# Estimates from a network trained on simulations for possibly hypothetical materials

With ML-r2SCAN shifted to the HSE06 gap, we obtain for orthorhombic HgSrCe₂N₄ (Cmcm, orthorhombic) an ideal solar conversion efficiency of a 0.5 micron thick PV cell without phonon-assisted absorption of 14.5 %.
Calculations on monoclinic Pb₃(SO₃)₂Cl₄ (C2/c, monoclinic) with ML-r2SCAN shifted to the HSE06 gap yield an ideal solar conversion efficiency of a 0.5 micron thick PV cell without phonon-assisted absorption of 0.0 %.
Calculations on monoclinic BaYBi₂S₆ (P2₁/c, monoclinic) with ML-r2SCAN+rVV10 shifted to the HSE06 gap yield an ideal solar conversion efficiency of a 0.5 micron thick PV cell without phonon-assisted absorption of 16.6 %.
Calculations on orthorhombic K₂Li₃GaO₄ (Ibam, orthorhombic) with ML-r2SCAN shifted to the HSE06 gap yield an ideal solar conversion efficiency of a 0.5 micron thick PV cell without phonon-assisted absorption of 0.0 %.